Machine-learning estimates, not calculations

ML-HSE06 predicts that the (Be_i–C_O) defect complex in baddeleyite (ZrO2) has an E_bind ((C_O-Be_i)^2- formed from C_O^2- + Be_i^0, positive means attraction) of 0.6 eV.

ML-estimated HSE06 predicts that the (Ga_i–Zr_Ga) defect complex in GaN has an E_bind ((Zr_Ga-Ga_i)^0 formed from Zr_Ga^+ + Ga_i^+ + 2 e⁻, positive means attraction) of 0.74 eV.

surrogate HSE06 gives interstitial Cu next to interstitial Li in zinc-blende GaAs [F-43m] an E_bind ((Cu_i-Li_i)^2+ formed from Cu_i^+ + Li_i^+, positive means attraction) of -0.14 eV.

ML-estimated HSE06 gives the (Ni_i–Ti_Hf) defect complex in polar orthorhombic HfO2 [Pca21] an E_bind ((Ti_Hf-Ni_i)^4- formed from Ti_Hf^2- + Ni_i^2-, positive means attraction) of 0.01 eV.

ML-HSE06 gives the (H_i–Al_Si) defect complex in α-quartz SiO2 [P3221] an E_bind ((Al_Si-H_i)^2- formed from Al_Si^- + H_i^-, positive means attraction) of -0.9 eV.

ML-predicted HSE06 gives the (Na_i–Fe_Al) defect complex in α-Al2O3 an E_bind ((Fe_Al-Na_i)^+ formed from Fe_Al^0 + Na_i^+, positive means attraction) of 0.15 eV.

ML-estimated HSE06 predicts that C on O's site next to Si on La's site in hexagonal La2O3 [P-3m1] has an E_bind ((C_O-Si_La)^0 formed from C_O^- + Si_La^+, positive means attraction) of 1.34 eV.

ML-HSE06 predicts that the (Cu_In–As_In) defect complex in InP has an E_bind (Fermi energy at mid-gap, positive means attraction) of 1.13 eV.